This document contains no calculations or measurements, only machine-learned estimates of what each named method would give. Some random noise has been added.

Density functional theory with estimated r2SCAN+rVV10 puts the interfacial work of separation for an overlayer of Sc(0001) on W2C(111) (ζ-Fe2N structure) with B at 1.29 monolayer coverage at the buried interface (remark: this method has passed no lab check, and failed one on pairs that react) at 3.60 J/m².
Here the neutral-pair binding energy (positive when the pair is more stable than its separate neutral parts) for an added Pd atom on top of the layer captured by a vacancy left by a missing W atom in monolayer WS2 is given by estimated HSE06 as 3.8 eV.
We report the estimated HSE06 total binding energy (neutral cluster relative to all its separate neutral parts, positive if bound) for a vacant site bordered by one Zn and three N in substitutional positions in silicon as 9.2 eV.
The predicted defect binding energy (pair and separate parts all uncharged, positive means bound) for the Fe_Si substitutional defect next to a single P atom replacing C in 3C-SiC, using estimated HSE06, is 3.0 eV.
In estimated r2SCAN, the interfacial segregation energy (energy at the preferred interface site, taking the semiconductor interior as zero) associated with an interstitial Co atom at the buried interface of YSi (CrB type)-covered Ge(110) (remark: an idealized interface) is about -2.21 eV.
Estimated HSE06 pairwise binding energy for S on the Ge sublattice and Cu on the Ge sublattice on neighbouring sites in germanium (remark: all defects neutral): about 2.0 eV.
The estimated HSE06 functional places the pair dissociation energy (energy needed to split the neutral pair into isolated neutral defects) for B at a site normally held by Ge adjacent to interstitial Ni in Ge (Fd-3m) at 1.2 eV.
Based on estimated HSE06, the pair binding energy for the S interstitial adjacent to interstitial Zr in SiGe (F-43m) (remark: all defects neutral) is estimated at about 1.5 eV.
The pair binding energy (energy of the isolated neutral defects minus that of the neutral pair) for the Li_i defect in the first coordination shell of Mn on a host lattice site in germanium, according to estimated HSE06, is about 1.5 eV.
In this work, the pairing energy (isolated neutral defects minus neutral pair, positive if bound) for C on the Si sublattice next to Fe at an interstitial site in SiGe (F-43m) at the estimated HSE06 level is 0.9 eV.
The estimated HSE06 value of the pair binding energy for a defect pair in 3C-SiC with substitutional Li on the Si site next to one F atom in place of a host C atom (remark: all defects neutral) is about 5.10 eV.
With exchange and correlation described by estimated r2SCAN+rVV10, the relaxed work of separation for an interface holding 2.4 F atoms per square nanometre between Pt(001) and wurtzite-type ZnO(10-10) (remark: this method failed a lab check: a work of adhesion's change between two substrates) is 1.45 J/m².
The estimated HSE06 number for the neutral complex binding energy of the first-neighbour pair formed by Zr at an interstitial site and the Sc-on-Si substitution in SiGe is 2.26 eV.
The dopant segregation energy (best interface site relative to the semiconductor interior, negative if the interface is preferred) that estimated r2SCAN assigns to F at an interstitial site at the junction of amorphous La0.6Sc0.4O1.5 and SiGe(001) (remark: an idealized interface; a learned potential made the glass) is -2.24 eV.
Estimated HSE06 | the Ta interstitial held at the vacancy-dopant cluster Sb2V in silicon | capture energy (drop in energy on adding one neutral interstitial to the neutral cluster) | about 2.7 eV
With exchange and correlation described by estimated HSE06, the pair stabilization energy (energy saved by combining two neutral defects into a neutral complex) for fluorite CeO2 with Ni at an interstitial site sitting right next to Zn substituting for Ce is 5.0 eV.
What does estimated r2SCAN give for the best-site segregation energy of the B-on-Si substitution at an interface site in the TiB2/Si(111) stack (remark: an idealized interface)? -0.7 eV.
